formula	symmetry	system	method	remark	result
BaCu<sub>4</sub>Si<sub>12</sub> (barium copper silicide)	Immm, #71	-	ML-r2SCAN meta-GGA	-	predicted electronic band gap 0.00 eV
Ti<sub>5</sub>Sn<sub>3</sub> contact to O-terminated diamond (111)	-	-	ML-r2SCAN meta-GGA	-	interface energy E<sub>int</sub> -6.01 J m-2
intermetallic Zr<sub>6</sub>Co<sub>5</sub>(112) surface	I4/mmm, #139	-	ML-GGA-PBEsol	-	work function φ 3.55 eV
Ti<sub>2</sub>MoAs<sub>5</sub> (titanium molybdenum arsenide)	Pbam, #55	-	ML-r2SCAN+rVV10	-	predicted electronic band gap 0.00 eV
Zn(NH<sub>2</sub>)I	Pna2<sub>1</sub>, #33	-	ML-r2SCAN meta-GGA	-	ε(0) 6.26
GaAs<sub>0.1875</sub>P<sub>0.75</sub>Sb<sub>0.0625</sub>–GaSb<sub>0.25</sub>As<sub>0.75</sub> heterointerface on AlP(001)	-	-	ML-HSE06 + spin-orbit coupling	this method failed a lab check	barrier height for holes going from GaAs<sub>0.1875</sub>P<sub>0.75</sub>Sb<sub>0.0625</sub> to GaAs<sub>0.75</sub>Sb<sub>0.25</sub> -0.73 eV
La<sub>2</sub>O<sub>2</sub>S (01-11)/tetragonal BaTiO<sub>3</sub> (100) junction	-	-	ML-r2SCAN+rVV10	this method failed a lab check	work of separation W<sub>sep</sub> 1.61 J m-2
ZrB<sub>2</sub> contact to AlSb (001)	-	-	ML-r2SCAN meta-GGA	-	interface energy E<sub>int</sub> 2.00 J m-2
crystalline Zr/a-ZrO<sub>2</sub> interface, with 7 O/nm² at the interface	-	-	ML-r2SCAN meta-GGA	a learned potential made the glass	W<sub>sep</sub> (unrelaxed) 3.26 J m-2
GaSb<sub>0.3125</sub>As<sub>0.6875</sub>–AlAs heterointerface on GaSb(001)	-	-	ML-HSE06 + spin-orbit coupling	this method failed a lab check	barrier height for holes going from GaAs<sub>0.6875</sub>Sb<sub>0.3125</sub> to AlAs 0.67 eV
amorphous La87As13 oxide	-	-	ML-r2SCAN meta-GGA	a learned potential made the glass	predicted gap with tail states 3.66 eV
BiAlS3	Pmn21	(010) surface, from the bulk band edges	ML-HSE06 hybrid DFT	-	VBM depth below vacuum 6.85 eV
BaRuSi	Cmcm	(131) surface	ML-GGA-PBEsol	-	specific surface energy 0.77 J m-2
a-GaGeTe (atomic ratio Ga:Ge:Te = 26:7:67)	-	-	an ML model of a learned potential	-	mass density 5.24 g cm⁻³
Ba<sub>4</sub>Hf<sub>13</sub>N<sub>21</sub> (barium hafnium nitride)	Cmmm, #65	neutral N vacancy (V<sub>N</sub>), N-rich	ML-r2SCAN meta-GGA	-	ΔE<sub>f</sub> -0.39 eV
CaO (100)/GdScO<sub>3</sub> (100) interface	-	-	ML-r2SCAN+rVV10 with HSE06 band edges	4f levels left out	barrier height for holes going from CaO to GdScO<sub>3</sub> 0.64 eV